Properties predicted by machine learning for materials that may not exist (not calculations)

[ML-r2SCAN meta-GGA] amorphous Ni72W22Mo6 (remark: a learned potential made the glass): mass density = 12.28 g/cc
[ML-r2SCAN+D3] melt-quenched amorphous Ge–As–Se (47 at.% Ge, 24 at.% As and 29 at.% Se) (remark: a learned potential made the glass): formation energy = -0.01 eV atom⁻¹